Surrogate-model predictions

bulk 2H-WS2, extra Be atom between lattice sites and a single Al atom replacing W on neighbouring sites
functional: ML-estimated HSE06
remark: shallow levels aren't counted
E(0/-1) − E_VBM: 0.37 eV

ceria (CeO2) (Fm-3m), first-neighbour pair formed by the Mn_Ce substitutional defect and the Be interstitial
functional: estimated HSE06
remark: shallow levels aren't counted
transition level above valence band (-1/-2): 3.46 eV

rock-salt MgO, single I atom replacing O paired with C at an interstitial site at nearest-neighbour distance
functional: estimated HSE06
remark: shallow levels aren't counted
transition level above valence band (+1/0): 4.21 eV

sinoite (Si2N2O), first-neighbour pair formed by Re at a site normally held by Si and La at a site normally held by Si
functional: ML-predicted HSE06
remark: shallow levels aren't counted
ε(-1/-2) above the valence band maximum: 5.29 eV

sapphire (Al2O3), nearest-neighbor pair of an extra, interstitial H atom and substitutional Ta on the Al sublattice
functional: ML-HSE06
remark: shallow levels aren't counted
ε(+1/0) − E_V: 5.14 eV

wurtzite ZnO, nearest-neighbour pair of one As atom in place of a host O atom and Y substituting for Zn
functional: ML-HSE06
remark: shallow levels aren't counted
transition level above valence band (+1/0): 1.1 eV

zinc-blende ZnS, interstitial Cr next to interstitial Fe
functional: estimated HSE06
remark: shallow levels aren't counted
0/-1 thermodynamic level (from VBM): 3.31 eV

m-HfO2, W occupying one Hf site with one As atom in place of a host Hf atom as its nearest neighbour
functional: estimated HSE06
remark: shallow levels aren't counted
+3/+2 ionization level above the VBM: 2.77 eV

tetragonal SrTiO3 (I4/mcm), nearest-neighbor pair of a nickel interstitial and interstitial cobalt
functional: estimated HSE06
remark: shallow levels aren't counted
location of ε(+3/+2) above the valence band edge: 2.04 eV

4H-SiC, F_C-In_C complex
functional: ML-predicted HSE06
remark: shallow levels aren't counted
+1/0 thermodynamic level (from VBM): 1.51 eV

α-GaN, Ge on Ga's site next to interstitial C
functional: surrogate HSE06
remark: shallow levels aren't counted
+3/+2 level relative to the VBM: 0.58 eV

cubic BN, I substituting for N and an extra B atom between lattice sites on neighbouring sites
functional: estimated HSE06
remark: shallow levels aren't counted
E(0/-1) − E_VBM: 5.09 eV

bixbyite Y2O3, Y_i interstitial beside a lithium atom occupying an yttrium site
functional: surrogate HSE06
remark: shallow levels aren't counted
location of ε(0/-1) above the valence band edge: 5.21 eV

hexagonal La2O3, nearest-neighbor pair of phosphorus replacing an oxygen atom and a Ca_La substitution
functional: ML-predicted HSE06
remark: shallow levels aren't counted
transition level for -1/-2 relative to the VBM: 2.97 eV

beta-Ga2O3 (C2/m), nearest-neighbor pair of a gallium atom at an interstitial site and an arsenic atom occupying a gallium site
functional: ML-predicted HSE06
remark: shallow levels aren't counted
(+3/+1) level measured from the valence band maximum: 3.51 eV

wurtzite AlN, Cl on N's site next to a vacancy of N
functional: surrogate HSE06
remark: shallow levels aren't counted
position of the +3/+2 level above the VBM: 2.91 eV

Hf0.5Zr0.5O2 in hafnia's polar orthorhombic form, with Hf and Zr in alternate (001) planes, Hf replacing an O atom next to a Sc_Hf substitution
functional: estimated HSE06
remark: shallow levels aren't counted
E(+3/+1) − E_VBM: 3.47 eV

diamond cubic Si (Fd-3m), Ga on Si's site next to interstitial vanadium (V, which isn't a vacancy)
functional: ML-HSE06
remark: shallow levels aren't counted
transition level above valence band (+1/0): 0.88 eV

zinc-blende GaAs (F-43m), complex of lanthanum in place of one gallium atom and silicon on the arsenic site
functional: ML-estimated HSE06
remark: shallow levels aren't counted
ε(0/-1) referenced to the valence band edge: 0.25 eV

monoclinic ZrO2 (P21/c), substitutional In on the Zr site next to Sr substituting for Zr
functional: ML-predicted HSE06
remark: shallow levels aren't counted
energy of the 0/-1 transition above the valence band top: 0.74 eV

α-quartz SiO2, one Fe atom in place of a host Si atom next to the Na_i defect
functional: surrogate HSE06
remark: shallow levels aren't counted
ε(0/-2) referenced to the valence band edge: 7.31 eV

SiGe, ordered as zinc blende (the real alloy is random), one Mg atom in place of a host Si atom with Bi on the Ge sublattice as its nearest neighbour
functional: surrogate HSE06
remark: shallow levels aren't counted
thermodynamic 0/-1 level above the valence band: 0.11 eV

bixbyite In2O3, Al on In's site next to Y on In's site
functional: ML-HSE06
remark: shallow levels aren't counted
position of the +1/0 level above the VBM: 0.51 eV

anatase (TiO2), aluminum replacing a titanium atom paired with a Ca_Ti substitution
functional: estimated HSE06
remark: shallow levels aren't counted
-1/-3 thermodynamic level (from VBM): 1.55 eV